Estimated by a model fitted to DFT

1. I4/mmm Sr2ZnN2(110)/Fm-3m BaO(100): ML-predicted r2SCAN+rVV10 ideal work of separation (W_sep) 0.59 J/m²
2. Cmcm CaAg(111)/Pm-3m NdZn(110): ML-predicted r2SCAN+rVV10 ideal work of separation (W_sep) 1.62 J/m²